Surrogate-model predictions

We ran ML-predicted r²SCAN+rVV10 on Im-3m Ta(110) on I-42d SiO2(100) (remark: this method failed a lab check: work of separation) and found that its ideal work of separation is 2.75 J m⁻².
When tetragonal PrOI (001) covered by fcc Cu (111) is calculated with ML-predicted r²SCAN+rVV10 (remark: this method failed a lab check: work of separation), the ideal work of separation is 0.36 J m⁻².